Estimated by a model fitted to DFT

Crystal; Symmetry; Case; Theory; Result
monoclinic hafnium oxide; -; potassium interstitial neighboring an aluminum atom occupying a hafnium lattice site (Kᵢ–Al_Hf); estimated HSE; binding energy of the complex (positive = bound) for (Al_Hf–Kᵢ)⁺¹ from Al_Hf⁰ + Kᵢ⁺¹ 0.84 eV
beta-Ga2O3; C2/m; Be on Ga's site next to Mo on Ga's site; surrogate HSE; binding energy of the complex (positive = bound) for (Be_Ga–Mo_Ga)⁻¹ from Be_Ga⁻¹ + Mo_Ga⁰ 0.09 eV
zinc oxide; -; silicon atom occupying a zinc lattice site neighboring a chlorine atom occupying an oxygen lattice site (SiZn–ClO); surrogate HSE; binding energy of the complex (positive = bound) for (Cl_O–Si_Zn)⁺³ from Cl_O⁺¹ + Si_Zn⁺² -1.72 eV
3C-silicon carbide; -; titanium atom occupying a carbon lattice site neighboring a tin atom occupying a silicon lattice site (TiC–SnSi); estimated HSE; binding energy of the complex (positive = bound) for (Sn_Si–Ti_C)⁺¹ from Sn_Si⁰ + Ti_C⁺¹ 0.28 eV